Values estimated by a neural network for materials that may not exist (not first-principles results):

formula	functional	valence band step from Sb2S3 to ZnO [eV]
hexagonal ZnO(11-20)/orthorhombic Sb2S3(101) heterointerface	ML-r²SCAN+rVV10 with HSE06 band edges	-1.3